Estimates, from a fitted model

compound | ML-estimated energy gap [electron volts]
YNb$_{3}$AgS$_{9}$ | 1.00
Ca$_{2}$NCl | 3.05
K3AsO3 | 4.28
NaSn$_{0.09}$Ge$_{0.91}$Br$_{3}$ | 2.83
K3Al3Sn7Te20 | 1.09
Rb2BaAg2Ge2Se7 | 1.98
Cs$_{2}$Cd$_{6}$S$_{7}$ | 2.51
CsO$_{6}$PS | 7.37
Co$_{2}$GeSe$_{4}$ | 0.80
Ba$_{4}$Sb$_{3}$Se$_{8}$Cl | 1.48
RbCuBr$_{0.1}$Cl$_{2.9}$ | 2.11
TlBr$_{0.96}$Cl$_{0.04}$ | 2.78
CsMg4In5Te12 | 1.68
K$_{3}$Ag$_{3}$Ti$_{2}$F$_{12}$ [Ia$\bar{3}$d, cubic] | 3.25
Rb$_{2}$SnLiCl$_{5}$ | 3.73
In$_{2}$Hg$_{0.8}$Cd$_{0.2}$S$_{4}$ | 1.82
Sr$_{3}$Fe$_{0.06}$Sc$_{1.94}$Cu$_{2}$S$_{2}$O$_{5}$ | 2.82
In2Ag2SeS3 [C2/c] | 1.79
ZnSiP$_{0.6}$As$_{1.4}$ | 1.87
RbTmSe$_{2}$ | 3.19
Rb$_{2}$Pd(SbO$_{3}$)$_{2}$ [R$\bar{3}$m, rhombohedral] | 1.93
Sm$_{4}$P$_{5}$Ge$_{4}$O$_{22}$ | 5.56
NI$_{3}$ | 1.57
Rb0.8Cs1.2ZnMo2O8 | 4.16